Estimates from a network trained on simulations for possibly hypothetical materials

Crystal, Space group, Case, Theory, Remark, Result
hexagonal aluminum nitride (11-20)/tetragonal copper gallium diselenide (103) stack, -, -, ML-r²SCAN+rVV10 with HSE06 band edges, -, Ev(AlN) - Ev(CuGaSe2) -1.79 eV
BaGa2As2, P3m1, "Ga and Ba on each other's sites, charge: 0", ML-r2SCAN, -, close anti-site pair energy 2.38 eV
amorphous silicon aluminum oxynitride (Si0.54Al0.46O0.725N0.697), -, -, ML-r²SCAN+rVV10, a learned potential made the glass, formation energy relative to the pure elements -2.08 eV per atom
Sr4BiSbO, Cmcm, "interstitial O, in the growth that favours it most", ML-r²SCAN with HSE06 band edges, further charges may be stable, formation energy for EF in the middle of the band gap 1.41 eV
β-In0.5Ga1.5O3/β-Al0.75In0.5Ga0.75O3 heterojunction on a (−201) β-Al0.25Ga1.75O3 substrate, -, -, an ML model of a dielectric-dependent hybrid + spin-orbit coupling, this method failed a lab check, Ev(β-In0.5Ga1.5O3) - Ev(β-Al0.75In0.5Ga0.75O3) 0.04 eV
barium cuprate, "I-42d, no. 122", -, ML-DD-r²SCANH with spin-orbit coupling, -, predicted band gap 2.64 eV
Sn7VO16, "Immm, no. 71", substitutional fluorine on the oxygen site, ML-r²SCAN with HSE06 band edges, further charges may be stable, charge-state transition level (+1/0) referenced to the VBM 2.18 eV
KC4O2F2, P2/c, at 300 K, ML-r2SCAN, -, kL (no isotope scattering) 0.92 W m-1 K-1
MoOs2, "C2/m, no. 12", -, ML-r2SCAN, -, rigidity modulus 198 GPa
Ca2Sc2O5, "Cmcm, no. 63", (111) slab, ML-r2SCAN, -, r²SCAN adsorption energy of S -0.33 eV
Cc Cu2SnS3(010) on Pn-3m Cu2O(110), -, -, ML-r²SCAN+rVV10 with HSE06 band edges, -, Ev(Cu2SnS3) - Ev(Cu2O) 0.38 eV
K2Ba2Y2Ga2S9, "Pm, no. 6", -, ML-r2SCAN, -, conduction-band effective mass 0.58 m_0
"a-HfO2/crystalline AlTa interface, with 2 interfacial O atoms per nm²", -, -, ML-r2SCAN, a learned potential made the glass; this method failed a lab check, WF_eff 3.80 eV
MoSi2N4 monolayer/platinum(110), -, -, ML-r²SCAN+rVV10 with HSE06 band edges, this method failed a lab check, barrier height ΦBn 0.45 eV
bismuth(0001)/lithium carbonate (001) interface, -, -, ML-r²SCAN+rVV10, this method failed a lab check, interfacial work of separation 0.22 J m-2
amorphous tantalum silicon yttrium oxynitride (Ta0.58Si0.32Y0.1O1.951N0.193), -, -, an ML model of a learned potential, -, dens. 5.54 g/cm³
amorphous silicon boron aluminum yttrium oxynitride (Si0.6B0.17Al0.12Y0.11O0.9N0.6), -, -, ML-r²SCAN+rVV10, a learned potential made the glass, Young's modulus E 124 GPa
Sr2Ga2SiO7, "P2_1, no. 4", "(100) slab, from the bulk band edges", ML-HSE06, -, IP 5.14 eV
CaZnSi2As4, "C2/m, no. 12", "Ca/Zn site exchange, charge: 0", ML-r2SCAN, -, close anti-site pair energy 1.94 eV
SrSmAl4, "F-43m, no. 216", (111) slab, ML-r2SCAN, -, surface energy γ 0.99 J m-2
Th4C3, "R-3m, no. 166", -, ML-r2SCAN, -, ΔEf -0.37 eV per atom
P213 ZrOS(110) on Pm-3m Ni3Ge(111), -, -, ML-r²SCAN+rVV10, this method failed a lab check, interfacial work of separation 1.75 J m-2
molybdenum disulfide monolayer channel with an a-Ge0.9Pr0.1O1.95 dielectric, -, -, ML-r²SCAN with hybrid band edges, a learned potential made the glass; this method failed a lab check; 4f levels left out, Ec(Ge0.9Pr0.1O1.95) - Ec(MoS2) 0.83 eV
RbTh2Se6, "Immm, no. 71", -, ML-r²SCAN+rVV10, -, plasma frequency ωp 3.87 eV